Calculated results with some random noise added

approximate HSE06 predicts that one C atom in place of a host O atom and Ca at a site normally held by Al side by side in α-Al2O3 in R-3c has a defect-pair binding energy for C_O(-1) + Ca_Al(-1) → C_O–Ca_Al(-2) of -0.74 eV. approximate HSE06 gives the nearest-neighbour configuration of a single Y atom replacing Hf and substitutional N on the O site in ferroelectric orthorhombic HfO2 an association energy for N_O(+1) + Y_Hf(-1) → N_O–Y_Hf(0) of -0.32 eV. approximate HSE06 predicts that Zn occupying one Al site next to one Ca atom in place of a host Al atom in wurtzite AlN has a binding energy for Ca_Al(0) + Zn_Al(-1) → Ca_Al–Zn_Al(-1) of 0.06 eV. approximate HSE06 gives silicon in place of one aluminum atom next to a V_La vacancy in rhombohedral LaAlO3 in R-3c (remark: the host may rearrange around Si_Al–v_La(0)) an energy lowering upon pairing, Si_Al(+1) + v_La(-1) → Si_Al–v_La(0) of 0.17 eV. approximate HSE06 gives Zr on Y's site next to interstitial H in bixbyite Y2O3 a complex binding energy, Zr_Y(0) + H_i(-1) → Zr_Y–H_i(-1) of 0.23 eV. approximate r2SCAN gives Ga_int, q = +3 in SiC (3C) an activation energy for migration (in all three dimensions) of 2.67 eV. approximate HSE06 gives the Ti_In-O_i pair in bixbyite In2O3 a binding energy (Fermi level at the conduction band's bottom) of 1.37 eV. approximate HSE06 gives Mg on Ga's site next to a vacancy of N in wurtzite GaN in P63mc a Fermi-level-dependent binding energy at the valence band's top of 1.52 eV.